Estimated by a model fitted to DFT

We ran estimated hybrid DFT (HSE06) on the Cd–Cu complex (Cd_Ga–Cuᵢ) in beta-Ga₂O₃ (C2/m) and found that its pairing energy (energy released on pairing) for neutral pair from neutral constituents is 3.91 eV. When C on Hf's site next to W on Hf's site in monoclinic HfO2 (P21/c) is calculated with ML-predicted hybrid DFT (HSE06), the pairing energy (energy released on pairing) for Fermi level at the host's own trapped hole's level is 0 eV. When the I–N complex (I_Si–N_Si) in zinc-blende Si₀.₅Ge₀.₅ (F-43m) (chemically ordered alloy) is calculated with ML-predicted hybrid DFT (HSE06), the pairing energy (energy released on pairing) for neutral pair from neutral constituents is 1.06 eV. When the Sn–Ni complex (Sn_Al–Niᵢ) in α-Al₂O₃ (R-3c) is calculated with ML-predicted hybrid DFT (HSE06), the pairing energy (energy released on pairing) for Sn_Al⁰ + Niᵢ⁰ -> (Sn_Al-Niᵢ)⁰ is 0.88 eV. We ran surrogate hybrid DFT (HSE06) on Cl on C's site next to S on C's site in C (Fd-3m) and found that its pairing energy (energy released on pairing) for neutral pair from neutral constituents is 4.03 eV. When Cu on Si's site next to a vacancy of Si in 4H-SiC (P63mc) is calculated with ML-predicted hybrid DFT (HSE06), the pairing energy (energy released on pairing) for neutral pair from neutral constituents is 0.84 eV. We ran estimated hybrid DFT (HSE06) on the O–O complex (Oᵢ–Oᵢ) in diamond cubic Si (Fd-3m) and found that its pairing energy (energy released on pairing) for Oᵢ⁰ + Oᵢ⁰ -> (Oᵢ-Oᵢ)⁰ is 0.64 eV. When B on Ca's site next to In on Ca's site in CaF2 (Fm-3m) is calculated with ML-predicted hybrid DFT (HSE06), the pairing energy (energy released on pairing) for B_Ca⁺² + In_Ca⁺¹ -> (B_Ca-In_Ca)⁺³ is -0.31 eV. When the Ca–Zn complex (Ca_Ga–Zn_In) in CuAu-I ordered In₀.₅Ga₀.₅As (P-4m2) (chemically ordered alloy) is calculated with surrogate hybrid DFT (HSE06), the pairing energy (energy released on pairing) for p-type limit, EF = Ev is 0.1 eV. We ran ML-estimated hybrid DFT (HSE06) on the Ca–Se complex (Ca_Y–Se_O) in cubic Y₂O₃ and found that its pairing energy (energy released on pairing) for neutral pair from neutral constituents is 1.56 eV. When the I–Nb complex (I_N–Nb_Ga) in alpha-GaN is calculated with surrogate hybrid DFT (HSE06), the pairing energy (energy released on pairing) for I_N⁺² + Nb_Ga⁺² -> (I_N-Nb_Ga)⁺⁴ is -1.46 eV. When a pair made of an interstitial Be atom and an interstitial vanadium atom in cubic Sc₂O₃ (Ia-3) is calculated with ML-predicted hybrid DFT (HSE06), the pairing energy (energy released on pairing) for neutral pair from neutral constituents is 0.84 eV. We ran ML-predicted hybrid DFT (HSE06) on the Fe–Zn complex (Fe_Hf–Zn_Si) in HfSiO₄ (I4₁/amd) and found that its pairing energy (energy released on pairing) for Fe_Hf⁺¹ + Zn_Si⁰ -> (Fe_Hf-Zn_Si)⁺¹ is 0.69 eV. When the vacancy–Fe complex (V_Si–Feᵢ) in beta-Si₃N₄ is calculated with ML-hybrid DFT (HSE06), the pairing energy (energy released on pairing) for V_Si⁻³ + Feᵢ⁰ -> (V_Si-Feᵢ)⁻³ is 4.06 eV. When the La–Lu complex (La_W–Lu_W) in 2H-WS₂ is calculated with ML-estimated hybrid DFT (HSE06), the pairing energy (energy released on pairing) for La_W⁰ + Lu_W⁻¹ -> (La_W-Lu_W)⁻¹ is 0.36 eV. We ran ML-estimated hybrid DFT (HSE06) on the Br–Sc complex (Br_N–Sc_Al) in wurtzite AlN (P6₃mc) and found that its pairing energy (energy released on pairing) for Br_N⁺² + Sc_Al⁰ -> (Br_N-Sc_Al)⁺² is 0.19 eV. We ran ML-estimated hybrid DFT (HSE06) on the Be–Sc complex (Be_Zr–Sc_Hf) in ordered Hf₀.₅Zr₀.₅O₂ (Pc) (chemically ordered alloy) and found that its pairing energy (energy released on pairing) for Be_Zr⁻² + Sc_Hf⁻¹ -> (Be_Zr-Sc_Hf)⁻³ is -0.16 eV. When the C–In complex (C_O–In_Ge) in rutile GeO₂ is calculated with surrogate hybrid DFT (HSE06), the pairing energy (energy released on pairing) for C_O⁻² + In_Ge⁻¹ -> (C_O-In_Ge)⁻³ is -1 eV. When the Ag–Be complex (Ag_In–Be_Zn) in InGaZnO₄ (P2/m) (chemically ordered alloy) is calculated with ML-estimated hybrid DFT (HSE06), the pairing energy (energy released on pairing) for Ag_In⁺¹ + Be_Zn⁺¹ -> (Ag_In-Be_Zn)⁺² is 0.05 eV. When the Ga–Be complex (Ga_Mg–Beᵢ) in MgO (Fm-3m) is calculated with surrogate hybrid DFT (HSE06), the pairing energy (energy released on pairing) for Ga_Mg⁻¹ + Beᵢ⁰ -> (Ga_Mg-Beᵢ)⁻¹ is 0.94 eV. We ran estimated hybrid DFT (HSE06) on the Y–Be complex (Y_Si–Beᵢ) in α-quartz SiO₂ and found that its pairing energy (energy released on pairing) for n-type limit, EF = Ec is 0.64 eV. We ran surrogate hybrid DFT (HSE06) on Sr on In's site next to Zn on In's site in bixbyite In2O3 (Ia-3) and found that its pairing energy (energy released on pairing) for Sr_In⁻¹ + Zn_In⁻¹ -> (Sr_In-Zn_In)⁻² is -0.23 eV. When the vacancy–vacancy complex (V_Al–V_Al) in cubic AlAs is calculated with surrogate hybrid DFT (HSE06), the pairing energy (energy released on pairing) for V_Al⁻² + V_Al⁻² -> (V_Al-V_Al)⁻⁴ is -0.63 eV. When the Ca–Cu complex (Ca_Zr–Cuᵢ) in monoclinic ZrO₂ is calculated with estimated hybrid DFT (HSE06), the pairing energy (energy released on pairing) for Ca_Zr⁻² + Cuᵢ⁻¹ -> (Ca_Zr-Cuᵢ)⁻³ is 0.09 eV. We ran ML-predicted hybrid DFT (HSE06) on the Li–C complex (Li_Be–Cᵢ) in wurtzite BeO (P6₃mc) and found that its pairing energy (energy released on pairing) for Li_Be⁻¹ + Cᵢ⁺¹ -> (Li_Be-Cᵢ)⁰ is 1.2 eV. We ran ML-estimated hybrid DFT (HSE06) on the Al–Zn complex (Al_Zn–Znᵢ) in wurtzite ZnO and found that its pairing energy (energy released on pairing) for EF = Ev + Eg/2 is -1.08 eV. We ran ML-predicted hybrid DFT (HSE06) on Li on In's site next to interstitial Mn in zinc-blende InP (F-43m) and found that its pairing energy (energy released on pairing) for Li_In⁻² + Mnᵢ⁺² -> (Li_In-Mnᵢ)⁰ is 1.98 eV. When the C–Ta complex (C_B–Ta_B) in cubic BN is calculated with estimated hybrid DFT (HSE06), the pairing energy (energy released on pairing) for C_B⁻¹ + Ta_B⁻¹ -> (C_B-Ta_B)⁻² is 1.89 eV.